Cr2MgAg2O8 (space group Amm2) was studied in ML-DFT (r2SCAN) (remark: without LO-TO splitting), where its top optical phonon equals 957 cm⁻¹.
magnesium metaphosphate (space group P-31m) was studied in ML-DFT (r2SCAN), where its electronic permittivity equals 3.02.
RbLiPdF6 (space group P312) was studied in ML-hybrid DFT (HSE06), where its predicted band gap equals 4.64 eV.
Within ML-DFT (r2SCAN), Rb4CaHf5Mg2N10 (space group P4mm) is found to have an energy of formation of -1.28 eV per atom.